Estimates for ideal, clean interfaces

[estimated r²SCAN+rVV10] Pmmn TaNi3(100) on Fd-3m LaNi2(111): work of separation = 3.39 J m⁻²
[estimated r²SCAN+rVV10] Al (111)/SrS2 (100) interface (remark: this method failed a lab check: work of separation): work of separation = 1.19 J m⁻²
[estimated r²SCAN+rVV10] InBi (102)/SrIn2O4 (100) interface (remark: this method failed a lab check: work of separation): work of separation = 0.98 J m⁻²
[estimated r²SCAN+rVV10] BaNbO3 (100)/Ag2F (10-10) interface: work of separation = 2.13 J m⁻²
[estimated r²SCAN+rVV10] As (0001)/Co2Si (001) interface: work of separation = 1.56 J m⁻²
[estimated r²SCAN+rVV10] Pnma SrHfO3(010) on Ibam SiSe2(010): work of separation = 0.4 J m⁻²
[estimated r²SCAN+rVV10] Au (001)/Li3PO4 (110) interface (remark: this method failed a lab check: a work of adhesion's change between two substrates): work of separation = 0.51 J m⁻²
[estimated r²SCAN+rVV10] Be (0001)/Ti-ended Ti5Si3 (0001) interface (remark: this method has passed no lab check, and failed one on pairs that react): work of separation = 3.1 J m⁻²